# Values estimated by a neural network (not first-principles results)

AgNbS2 (P6_3/mmc) by ML-r2SCAN meta-GGA (remark: without LO-TO splitting) → ω_max(Γ) 443 cm^-1
PdSeS (P2_1/c) by ML-r2SCAN+rVV10 (remark: without LO-TO splitting) → ω_max(Γ) 403 cm^-1
CuTaO3 (R-3c) by ML-r2SCAN meta-GGA (remark: without LO-TO splitting) → ω_max(Γ) 852 cm^-1
MgSiAs2 (I-42d) by ML-r2SCAN+rVV10 (remark: without LO-TO splitting) → ω_max(Γ) 399 cm^-1
ScCdIn2GaSe7 (P2) by ML-r2SCANh (remark: without LO-TO splitting) → ω_max(Γ) 290 cm^-1
SrSc2SiO6 (C2) by ML-r2SCANh (remark: without LO-TO splitting) → ω_max(Γ) 941 cm^-1
AgSnNH2S2 (I-42d) by ML-r2SCAN meta-GGA (remark: without LO-TO splitting) → ω_max(Γ) 3117 cm^-1
K2Mn3InH2F13 (P-1) by ML-r2SCAN+U (remark: without LO-TO splitting) → ω_max(Γ) 2519 cm^-1
Ca2MgRu2O12 (Pbcn) by ML-r2SCAN+U (remark: without LO-TO splitting) → ω_max(Γ) 939 cm^-1
Si2B7P7 (R3m) by ML-r2SCANh (remark: without LO-TO splitting) → ω_max(Γ) 838 cm^-1
Ni10Sn5P3 (P-1) by ML-r2SCAN+rVV10 (remark: without LO-TO splitting) → ω_max(Γ) 415 cm^-1
Fe2P14Pt3 (Pa-3) by ML-HSE06 hybrid DFT (remark: without LO-TO splitting) → ω_max(Γ) 496 cm^-1